ML-r2SCAN+rVV10 on a learned potential's paths gives Zn migration by the vacancy mechanism in CaY3Zn4Au8 (space group P-421m) (path: the easiest) a diffusion barrier of 0.7 eV.

ML-r2SCAN on a learned potential's paths gives antimony vacancy diffusion in SbNaO3 (space group Pbcm, No. 57) (ion charge: 3, path: the easiest) a diffusion barrier of 2.2 eV.